NiC$_{2}$O$_{4}$·2H$_{2}$O (space group C2/c, #15) by ML-r2SCAN+U+rVV10 and HSE06 -> static relative permittivity 4.56
CsPrMo2O8 (space group Pccm) by ML-r²SCAN -> static relative permittivity 9.2
Zn$_{2}$TiON$_{2}$ (space group Cm, #8) by ML-r²SCAN -> static relative permittivity 13.7
ScTiVSe$_{4}$ (space group I$\bar{4}$2m, #121) by ML-r2SCAN and PBEsol+U -> static relative permittivity 20.6
K2LiAlF6 (space group P21) by ML-r²SCAN -> static relative permittivity 6.8
BiCr(BO$_{3}$)$_{2}$ (space group R$\bar{3}$, #148) by ML-r2SCAN+U and HSE06 -> static relative permittivity 16.9
Cu$_{2}$CdTe$_{3}$O$_{8}$Cl$_{2}$ (space group P2/c, #13) by ML-r2SCAN+U and HSE06 -> static relative permittivity 12.2
Lu$_{7}$Ta$_{8}$SbO$_{32}$ (space group C2, #5) by ML-r2SCAN+U -> static relative permittivity 27.0
Rb$_{2}$PoCl$_{6}$ (space group Fm$\bar{3}$m, #225) by ML-r2SCAN and r2SCAN+rVV10 -> static relative permittivity 7.3
CdSn$_{3}$GeTe$_{2}$S$_{3}$ (space group P3m1, #156) by ML-r2SCANh -> static relative permittivity 56.3
Co3Mn5O16 (space group Cm) by ML-r2SCAN+U -> static relative permittivity 14.6
CuBiSbSe$_{4}$O$_{12}$ (space group P2$_{1}$/c, #14) by ML-r2SCAN+U and HSE06 -> static relative permittivity 12.9
C$_{6}$H$_{6}$CrN$_{4}$S$_{2}$ (space group P2$_{1}$2$_{1}$2$_{1}$, #19) by ML-r²SCAN -> static relative permittivity 4.56
Se6H6Na2O6 (space group C2/m) by ML-r2SCAN and r2SCAN+rVV10 -> static relative permittivity 7.7
ZnBe(CN$_{2}$)$_{2}$ (space group I2$_{1}$2$_{1}$2$_{1}$, #24) by ML-r2SCANh -> static relative permittivity 6.55
LiAl2Ga2P5 (space group P21/c) by ML-HSE06+D3 -> static relative permittivity 12.7
ErOF (space group R-3m) by ML-r2SCANh -> static relative permittivity 11.9
Ca$_{2}$Si(CN$_{2}$)$_{4}$ (space group I$\bar{4}$2m, #121) by ML-r2SCANh -> static relative permittivity 8.2
MgTaO$_{3}$ (space group P$\bar{1}$, #2) by ML-r2SCANh -> static relative permittivity 16.2
double perovskite LiLa$_{2}$MoO$_{6}$ by ML-r²SCAN -> static relative permittivity 30.9
Fe4Ti5GeO18 (space group P-1) by ML-r2SCAN+U, with HSE06's ε∞ -> static relative permittivity 36.6
YO(OH) (space group P1, #1) by ML-r²SCAN -> static relative permittivity 12.2
Mg$_{6}$Fe$_{3}$Co$_{2}$Ni$_{3}$O$_{16}$ (space group P4$_{1}$22, #91) by ML-r2SCAN+U and HSE06 -> static relative permittivity 10.2
NaSnB$_{6}$ (space group Cmce, #64) by ML-r²SCAN -> static relative permittivity 11.7
CuH$_{10}$C$_{10}$P$_{2}$O$_{2}$At (space group C2, #5) by ML-r2SCAN and r2SCAN+rVV10 -> static relative permittivity 4.16
Pb$_{3}$OI$_{3}$Br (space group P2$_{1}$/m, #11) by ML-r2SCAN and r2SCAN+rVV10 -> static relative permittivity 22.6
Ba2Si2Se6 (space group P21/c) by ML-r2SCAN and r2SCAN+rVV10 -> static relative permittivity 11.1
Ba2GeSe4 (space group P21/m) by ML-r2SCAN and r2SCAN+rVV10 -> static relative permittivity 13.0
Gd$_{8}$Te$_{7}$Mo$_{5}$O$_{48}$ (space group P1, #1) by ML-r2SCAN, with HSE06's ε∞ -> static relative permittivity 10.6
DyMoO$_{3}$ (space group Pnma, #62) by ML-r2SCAN+U, with HSE06's ε∞ -> static relative permittivity 18.5
BaCaHfNb$_{2}$GeO$_{11}$ (space group C2/c, #15) by ML-r²SCAN -> static relative permittivity 24.3
AlSrTe (space group R$\bar{3}$m, #166) by ML-r2SCAN and r2SCAN+rVV10 -> static relative permittivity 13.0